Ba3SiO5(112) [I4/mcm]/As2S3(010) [P21/c] heterojunction by ML-r2SCAN+rVV10 with HSE06 band edges → ΔEv (Ba3SiO5 relative to As2S3) 1.20 eV